Approximate values from a learned model

Calculations on RbMgScCl6 in P-31c with ML-r2SCAN+rVV10 shifted to the HSE06 gap yield an index of refraction at 589 nm of 1.67.
With ML-r2SCAN shifted to the HSE06 gap, we obtain for BaP6O12H4 in Fmm2 an index of refraction at 589 nm of 1.64.
With ML-r2SCAN shifted to the HSE06 gap, we obtain for KHSO4 in Pc an index of refraction at 589 nm of 1.51.
With ML-r2SCAN+rVV10 shifted to the HSE06 gap, we obtain for Ca16SiAs13Au4 in C2/c an index of refraction at 589 nm of 3.62.
Calculations on Na3Ca2US6 in C2/m with ML-r2SCAN shifted to the HSE06 gap yield an index of refraction at 589 nm of 2.22.
Calculations on BiSrTeI in P3m1 with ML-r2SCAN+rVV10 shifted to the HSE06 gap yield an index of refraction at 589 nm of 3.26.
Calculations on CsRb3Na2Mn3Cl12 in Pbam with ML-r2SCAN+U+rVV10 shifted to the HSE06 gap yield an index of refraction at 589 nm of 1.71.
With ML-r2SCAN shifted to the HSE06 gap, we obtain for MgInAlS4 in I-4 an index of refraction at 589 nm of 2.23.
With ML-r2SCAN+rVV10 shifted to the HSE06 gap, we obtain for C14H12BrNMg2S in P-1 an index of refraction at 589 nm of 1.92.
With ML-r2SCAN+rVV10 shifted to the HSE06 gap, we obtain for FeS in Cmme an index of refraction at 589 nm of 3.60.
Calculations on ScCu3Te3 in R-3 with ML-r2SCAN+rVV10 shifted to the HSE06 gap yield an index of refraction at 589 nm of 4.34.
Calculations on Ba8As5Pb3Br10 in R3 with ML-r2SCAN+rVV10 shifted to the HSE06 gap yield an index of refraction at 589 nm of 2.67.